A fitted model's guesses for known or invented materials (not calculations)

We ran ML-DFT-HSE06 on Fe4K4Cs4Te5S5 (space group P-1) and found that its predicted energy gap is 1.8 eV. We ran ML-HSE06 + spin-orbit coupling on the junction between Ge0.875In0.125 and Si0.5Ge0.375Sn0.125 (substrate: Si0.96875Sn0.03125(110)) (remark: this method failed a lab check) and found that its valence band offset of Ge0.875In0.125 with respect to Si0.5Ge0.375Sn0.125 is 0.4 eV. When Si-Sc-Mg-O glass (cation ratio Si:Sc:Mg = 65:27:8) is calculated with ML-DFT-r2SCAN (remark: a learned potential made the glass), the form. energy is -3.1 eV per atom. We ran ML-r²SCAN, averaged at 300 K, over all directions on TiTeSe3 (space group R-3) and found that its mean hole effective mass m_h* is 0.6 m_0. When Si-Al-Zn-O glass (cation ratio Si:Al:Zn = 63:22:15) is calculated with ML-r²SCAN+rVV10 (remark: a learned potential made the glass), the density ρ is 2.7 g/cm3. When the MgSr2O4(210) surface (space group Pnma) (from the bulk band edges) is calculated with ML-DFT-HSE06, the ionization energy is 5.3 eV. We ran ML-DFT-r2SCAN on Ga3Hf on an a-ZrO2 substrate (remark: a learned potential made the glass; this method failed a lab check) and found that its effective work function of the metal on the dielectric is 3.9 eV. When Ge20.4Sc16.7O57.3N5.7 glass is calculated with ML-DFT-r2SCAN (remark: a learned potential made the glass), the form. energy is -2.6 eV per atom. When amorphous Fe52Te48 oxide is calculated with ML-r²SCAN+rVV10 (remark: a learned potential made the glass), the density ρ is 5.3 g/cm3. When VLa7Si12 (space group R-3) is calculated with ML-r²SCAN+rVV10, the rigidity modulus is 49 GPa. When the Sm2Sr21O24(001) surface (space group P2/m) is calculated with ML-DFT-r2SCAN (remark: 4f levels left out), the ionization energy is 3.8 eV. We ran ML-HSE06 + spin-orbit coupling on the junction between AlPSb (Sb content 75%) and In0.625Al0.1875Ga0.1875As0.375Sb0.625 (substrate: InAs(001)) (remark: this method failed a lab check) and found that its valence band offset of AlP0.25Sb0.75 with respect to In0.625Al0.1875Ga0.1875As0.375Sb0.625 is -0.4 eV.